Estimated by a model fitted to DFT

Q: What does ML-HSE06 give for the P_Ge substitutional defect next to one K atom in an interstitial position in quartz-type GeO2?
A: The binding energy (positive if they attract) (P_Ge(+1) + K_i(-1) → P_Ge–K_i(0)) is 1.81 eV.

Task: estimate the ML-predicted HSE06 result for the Mo_Si-O_N pair in orthorhombic Si2N2O.
Answer: fixed-charge binding energy for Mo_Si(0) + O_N(0) → Mo_Si–O_N(0) 2.06 eV